Estimates, from a fitted model

ML-estimated minimum direct gap [eV]:
iron(III) selenide: 0.79